Surrogate-model predictions

Compound & Method & Remark & Result \\
\hline
hexagonal NbN (10-12)/hexagonal C (0001) interface & estimated r2SCAN+rVV10 & - & work per unit area to separate the interface into two free surfaces 1.3 J m⁻² \\
Im-3m Li(110) on P42/mnm MoO2(101) & estimated r2SCAN+rVV10 & - & work per unit area to separate the interface into two free surfaces 2.9 J m⁻² \\
cubic TmAu (110)/orthorhombic Co2Si (001) interface & estimated r2SCAN+rVV10 & - & work per unit area to separate the interface into two free surfaces 3.5 J m⁻² \\
zinc-blende AlSb (110)/tetragonal AgAlSe2 (103) interface & estimated r2SCAN+rVV10 & - & work per unit area to separate the interface into two free surfaces 0.7 J m⁻² \\
cubic FeCo (110)/hexagonal LaZn5 (10-10) interface & estimated r2SCAN+rVV10 & - & work per unit area to separate the interface into two free surfaces 3.3 J m⁻² \\
tetragonal Hf2Ge (112)/L21 Co2FeAl (111) interface & estimated r2SCAN+rVV10 & - & work per unit area to separate the interface into two free surfaces 4.1 J m⁻² \\
C49 ZrSi2 (021)/tetragonal FeNi (100) interface & estimated r2SCAN+rVV10 & - & work per unit area to separate the interface into two free surfaces 3.9 J m⁻² \\
bcc Cs (111)/bcc W (110) interface & estimated r2SCAN+rVV10 & - & work per unit area to separate the interface into two free surfaces 0.8 J m⁻² \\
cubic AlP (111)B/orthorhombic Cd2GeAs4 (100) interface & estimated r2SCAN+rVV10 & - & work per unit area to separate the interface into two free surfaces 1 J m⁻² \\
cubic BeS (110)/monoclinic Bi2O3 (010) interface & estimated r2SCAN+rVV10 & - & work per unit area to separate the interface into two free surfaces 0.4 J m⁻² \\
Cmcm SrSn(001) on I4/mcm CuAl2(101) & estimated r2SCAN+rVV10 & - & work per unit area to separate the interface into two free surfaces 1.4 J m⁻² \\
P63/mmc Pt2B(10-10) on P-3c1 Mg4Nb2O9(0001) & estimated r2SCAN+rVV10 & this method failed a lab check: work of separation & work per unit area to separate the interface into two free surfaces 0.9 J m⁻² \\
A15 Cr3Si (111)/trigonal TiTe2 (0001) interface & estimated r2SCAN+rVV10 & - & work per unit area to separate the interface into two free surfaces 2.1 J m⁻² \\
α2-Ti3Al (0001)/rhombohedral Al6Ge5 (10-11) interface & estimated r2SCAN+rVV10 & this method failed a lab check: work of separation & work per unit area to separate the interface into two free surfaces 3 J m⁻² \\
hexagonal NbB2 (10-11)/monoclinic BiSe2 (10-1) interface & estimated r2SCAN+rVV10 & this method failed a lab check: work of separation & work per unit area to separate the interface into two free surfaces 1.5 J m⁻² \\
cubic YB12 (111)/rutile IrO2 (101) interface & estimated r2SCAN+rVV10 & - & work per unit area to separate the interface into two free surfaces 4.1 J m⁻² \\
CuZn (110) coating on MoO2 (010) & estimated r2SCAN+rVV10 & this method has passed no lab check, and failed one on pairs that react & reversible work per unit area to separate the interface into two free surfaces 0.9 J m⁻² \\
P-3m1 Cs2PtC2(11-20) on F-43m BN(100) & estimated r2SCAN+rVV10 & - & work per unit area to separate the interface into two free surfaces 1.3 J m⁻² \\
Ru(0001) on Ta-ended Ta2AlC(0001) (211 MAX structure) & estimated r2SCAN+rVV10 & this method has passed no lab check, and failed one on pairs that react & reversible work per unit area to separate the interface into two free surfaces 6 J m⁻² \\
CuZn (110) coating on WO3 (010) & estimated r2SCAN+rVV10 & this method failed a lab check: a work of adhesion's change between two substrates & reversible work per unit area to separate the interface into two free surfaces 0.8 J m⁻² \\
trigonal HfTe2 (0001)/L12 VIr3 (111) interface & estimated r2SCAN+rVV10 & - & work per unit area to separate the interface into two free surfaces 1.2 J m⁻² \\
P63/mmc AuSn(10-11) on Fm-3m ErSb(100) & estimated r2SCAN+rVV10 & - & work per unit area to separate the interface into two free surfaces 1.3 J m⁻² \\
B20 PdGa (100)/CsCl-type TlCl (110) interface & estimated r2SCAN+rVV10 & this method failed a lab check: work of separation & work per unit area to separate the interface into two free surfaces 0.6 J m⁻² \\
tetragonal KInTe2 (211)/monoclinic ZnV2O6 (001) interface & estimated r2SCAN+rVV10 & - & work per unit area to separate the interface into two free surfaces 0.4 J m⁻² \\
Pd(111) on Ni2B(101) (CuAl2 structure) & estimated r2SCAN+rVV10 & this method has passed no lab check, and failed one on pairs that react & reversible work per unit area to separate the interface into two free surfaces 4.1 J m⁻² \\
I4/mcm Ta2Ni(110) on Im-3m Cr(100) & estimated r2SCAN+rVV10 & - & work per unit area to separate the interface into two free surfaces 4.1 J m⁻² \\
tetragonal Ni2B (101)/orthorhombic AlGaN2 (110) [wurtzite (10-10)] interface & estimated r2SCAN+rVV10 & this method failed a lab check: work of separation & work per unit area to separate the interface into two free surfaces 2.6 J m⁻² \\
cubic HfC (100)/eulytite-type Bi4Ge3O12 (100) interface & estimated r2SCAN+rVV10 & this method failed a lab check: work of separation & work per unit area to separate the interface into two free surfaces 1.4 J m⁻² \\
P63/mmc Ti2AlN(10-10) on R-3m CuAlO2(01-12) & estimated r2SCAN+rVV10 & this method failed a lab check: work of separation & work per unit area to separate the interface into two free surfaces 0.9 J m⁻² \\
rhombohedral LiPb (01-12)/WC-type MoP (0001) interface & estimated r2SCAN+rVV10 & - & work per unit area to separate the interface into two free surfaces 2.5 J m⁻² \\
Pb (001) coating on VB (111) & estimated r2SCAN+rVV10 & this method has passed no lab check, and failed one on pairs that react & reversible work per unit area to separate the interface into two free surfaces 1.7 J m⁻² \\
α-SrUO4 (01-12)/trigonal BaZnO2 (10-10) interface & estimated r2SCAN+rVV10 & - & work per unit area to separate the interface into two free surfaces 1.1 J m⁻² \\